Formula & Space group & Method & Result \\
\hline
Lu$_{2}$BaTe$_{4}$ & Pnma, orthorhombic & ML-r2SCAN+rVV10 & hole mass 0.48 m_e \\
GaYS$_{2}$ & C222, orthorhombic & ML-r2SCAN+rVV10 & hole mass 0.277 m_e \\
Ga$_{5}$Tl$_{3}$Rb$_{2}$Te$_{10}$ & C2/m, monoclinic & ML-r2SCAN+rVV10 & hole mass 0.76 m_e \\
InSbBr$_{4}$ & C2/c, monoclinic & ML-r2SCAN+rVV10 & hole mass 1.38 m_e \\
C$_{5}$H$_{9}$N$_{2}$O$_{8}$Tm & C222$_{1}$, orthorhombic & an ML model of a calculation of effective masses (r2SCAN on HSE06's structure, without spin-orbit coupling) & mean hole mass 6.2 mₑ \\
Rb3VSe4 & I-43m & ML-r2SCAN+rVV10 & hole mass 1.58 m_e \\
Ti$_{8}$Ca$_{7}$BaO$_{24}$ & Pm-3m, cubic & ML-DFT (r2SCAN) & hole mass 1.89 m_e \\
AgNbScN$_{3}$ & P-1, triclinic & ML-r2SCAN, averaged at 300 K, over all directions & mean hole mass 0.78 mₑ \\